Estimated by a model fitted to DFT

InGaZnO4 [P2/m], Ta at a site normally held by In adjacent to a vacant Zn site, an ordered alloy
functional: ML-estimated HSE06
remark: shallow levels aren't counted
transition level above valence band (+2/+1): 0.51 eV

zinc-blende InP [F-43m], substitutional tantalum on the indium sublattice paired with an extra, interstitial manganese atom
functional: ML-HSE06
remark: shallow levels aren't counted
location of ε(+2/+1) above the valence band edge: 0.66 eV

monoclinic ZrO2, S_O substitutional defect as a nearest neighbour of the Hf-on-Zr substitution
functional: ML-HSE06
remark: shallow levels aren't counted
thermodynamic +4/+2 level above the valence band: 1.41 eV

Hf0.5Zr0.5O2 in hafnia's polar orthorhombic form, with Hf and Zr in alternate (001) planes, Ca on Zr's site next to a vacancy of Hf
functional: ML-HSE06
remark: shallow levels aren't counted
transition level above valence band (-2/-3): 2.05 eV

sphalerite ZnSe, Li_Zn-C_i complex
functional: ML-estimated HSE06
remark: shallow levels aren't counted
ε(+1/0) above the valence band maximum: 1.03 eV

zinc-blende AlAs, In_Al substitution paired with a Fe_i interstitial
functional: ML-predicted HSE06
remark: shallow levels aren't counted
E(+2/+1) − E_VBM: 0.15 eV

anatase (TiO2), substitutional C on the O site adjacent to Ni at an interstitial site
functional: ML-predicted HSE06
remark: shallow levels aren't counted
thermodynamic charge transition level (+2/+1) from the valence band: 3.05 eV

α-quartz SiO2, one Ga atom in place of a host Si atom directly beside Fe on the Si sublattice
functional: estimated HSE06
remark: shallow levels aren't counted
transition level for -1/-2 relative to the VBM: 3.65 eV

zircon, ZrSiO4, single N atom replacing O next to a single Ga atom replacing Si
functional: estimated HSE06
remark: shallow levels aren't counted
position of the +1/0 level above the VBM: 1.78 eV

CuAu-I ordered InGaAs2 [P-4m2], nearest-neighbour pair of substitutional Y on the In site and K at a site normally held by Ga, an ordered alloy
functional: ML-estimated HSE06
remark: shallow levels aren't counted
0/-1 ionization level above the VBM: 0.37 eV

3C-SiC, Al at a site normally held by C paired with substitutional B on the C site at nearest-neighbour distance
functional: ML-HSE06
remark: shallow levels aren't counted
thermodynamic +1/0 level above the valence band: 0.82 eV

rhombohedral LaAlO3 [R-3c], Cl on O's site next to Na on Al's site
functional: surrogate HSE06
remark: shallow levels aren't counted
transition level above valence band (+2/+1): 0.33 eV

wurtzite AlN [P63mc], nearest-neighbor pair of a missing N atom and Al on the N site
functional: ML-predicted HSE06
remark: shallow levels aren't counted
ε(+3/+2) − E_V: 2.18 eV

molybdenite (MoS2) [P63/mmc], Mg on Mo's site next to Si on Mo's site
functional: estimated HSE06
remark: shallow levels aren't counted
0/-1 level, VBM-referenced: 0.29 eV

alpha-Al2O3, F substituting for O and one O atom in place of a host Al atom side by side
functional: surrogate HSE06
remark: shallow levels aren't counted
E(-3/-4) − E_VBM: 6.84 eV

wurtzite GaN [P63mc], I on N's site next to interstitial vanadium (V, which isn't a vacancy)
functional: ML-estimated HSE06
remark: shallow levels aren't counted
transition level above valence band (+4/+3): 1.35 eV